Task: estimate the ML-r2SCAN meta-GGA result for Ba2Si4Ni3Pd5 [P2/m].
Answer: RMS Fermi velocity 4.15 ×10⁵ m/s